Crystal & Symmetry & System & Method & Remark & Result \\
\hline
TlMg₂Te₃ & P1 & - & ML-DFT (r2SCAN) & - & estimated band gap 0.86 eV \\
Sr₃TeO₆ (strontium orthotellurate) & P2₁/c & Oᵢ center, at the chemical potential limit most favorable to the defect & ML-r2SCAN with HSE06 band edges & further charges may be stable & formation energy with Fermi level in mid gap 2.28 eV \\
1L-WSi₂N₄ in contact with Mg(0001) & - & - & ML-r2SCAN+rVV10 & - & unrelaxed work of separation 0.21 J/m² \\
Ce4Ca2PbSnO2 & P4mm & - & ML-DFT (r2SCAN) & - & shear modulus 37.4 GPa \\
Cs₃Sc₂CrB₃Te₉ & P-1 & - & ML-hybrid DFT (HSE06) & - & estimated band gap 1.08 eV \\
Sr₄Se₃S & I4/mmm & - & ML-r2SCAN+rVV10 & - & estimated band gap 2.66 eV \\
CoGaAl₂O₆ & Cm & - & ML-DFT (r2SCAN) & - & mean lattice thermal conductivity with one isotope of each element at 300 K by the Boltzmann equation in r2SCAN 35 W/(m K) \\
R-3c Ga2O3(10-11) on F-43m BeS(100) & - & - & ML-r2SCAN+rVV10 & this method failed a lab check & work of separation 1.85 J/m² \\
CdS₀.₆₈₇₅Se₀.₃₁₂₅/In₀.₃₇₅Ga₀.₆₂₅Sb heterojunction on a (001) GaSb substrate & - & - & ML-HSE06 + spin-orbit coupling & this method failed a lab check & electron barrier from the first layer into the second 0.43 eV \\
PTe2Se6 & P3m1 & - & ML-r2SCAN+rVV10 & - & formation energy 0.06 eV per atom \\
NbIr3 on BeTe(001) & - & - & ML-r2SCAN with HSE06 band edges & this method failed a lab check & electron barrier 2.16 eV \\
Sn4Si & P21/m & - & ML-DFT (r2SCAN) & - & estimated band gap 0.00 eV \\
LiBaCuF₆ & P222 & - & ML-r2SCAN+U & - & mean electron effective mass 28 electron masses \\
Mg₃In₄TeSe₈ & Pmc2₁ & - & ML-hybrid DFT (HSE06) & - & electronic permittivity 5.83 \\
CdTe/Hg₀.₃₇₅Cd₀.₆₂₅S₀.₃₁₂₅Te₀.₆₈₇₅ heterojunction on a (001) CdTe substrate & - & - & ML-HSE06 + spin-orbit coupling & this method failed a lab check & electron barrier from the first layer into the second -0.71 eV \\
Rh₂NbIn & P4/mmm & - & ML-DFT (r2SCAN) & - & plasma frequency 5.79 eV \\
omega-phase titanium & - & dilute Pt solute & ML-DFT (r2SCAN) & - & heat of solution from its element -1.81 eV \\
1L-WS₂ in contact with Ru(10-11) & - & - & ML-r2SCAN+rVV10 with HSE06 band edges & this method failed a lab check & electron barrier 0.87 eV \\
CaZn₃S₄ & I-42m & Ca_Zn center, at the chemical potential limit most favorable to the defect & ML-r2SCAN with HSE06 band edges & further charges may be stable & formation energy with Fermi level in mid gap 0.53 eV \\
CdGaSbS & Pmn2₁ & - & ML-r2SCAN+rVV10 & without LO-TO splitting & highest zone-center phonon frequency 315 cm⁻¹ \\
CoAl(110) deposited on Si₃N₄(10−10) (β-silicon nitride type) & - & - & ML-r2SCAN+rVV10 with HSE06 band edges & - & electron barrier 3.51 eV \\
RaCdMgWO6 & F-43m & (110) surface, from the bulk band edges & ML-r2SCAN+U & - & ionization potential 6.47 eV \\
LaZr₂Ti₂Mn₂Sn & P3m1 & - & ML-DFT (r2SCAN) & - & bulk modulus 74 GPa \\
NaCuO & I4/mmm & 300 K & ML-DFT (r2SCAN) & - & isotopically pure lattice thermal conductivity 5.6 W/(m K) \\
Sr7VNb16O48 & P-31m & - & ML-DFT (PBEsol) & - & estimated band gap 0.40 eV \\
Zr₂TiIr₃ & Immm & - & ML-DFT (r2SCAN) & - & formation energy -1.00 eV per atom \\
glassy Al₀.₅₃Si₀.₂₂Y₀.₁₄Sc₀.₁₁O₁.₆₁ & - & - & ML-r2SCAN+rVV10 & a learned potential made the glass & formation energy -3.32 eV/atom \\
Li2GaRhTi2O8 & P43212 & - & ML-r2SCANh & - & static dielectric constant 15.4 \\
1L-BiOBr in contact with Ni(111) & - & - & ML-r2SCAN+rVV10 with HSE06 band edges & this method failed a lab check & electron barrier -0.49 eV \\
TiTa₆Re₅ & P4/mmm & (112) slab & ML-r2SCAN+rVV10 & - & work function 4.63 eV \\
RbH(100) grown on Ca₂ZnN₂(001) & - & - & ML-r2SCAN+rVV10 with HSE06 band edges & - & valence offset (film less substrate) -2.13 eV \\
TlBa₃I₇ & Cmcm & - & ML-r2SCAN+rVV10 & - & shear modulus 7.2 GPa \\